Approximate values from a learned model for known or invented materials

With ML-r2SCAN with hybrid band edges, we obtain for the amorphous Y₀.₆Si₀.₄O₁.₂₄P₀.₃₁/4H-SiC heterojunction (remark: a learned potential made the glass; this method failed a lab check) an electron barrier of 1.05 eV.
Calculations on PrHoTeAs (102̄) (P1, no. 1) with ML-RPBE yield an adsorption energy of OH by RPBE of -1.42 eV.
With ML-r2SCAN+rVV10 with HSE06 band edges, we obtain for MgAl₂O₄(001) with a Fe(110) overlayer an electron barrier of 3.01 eV.
With ML-r2SCAN+rVV10 with HSE06 band edges, we obtain for ScN(001) with a Tl(0001) overlayer an electron barrier of -0.17 eV.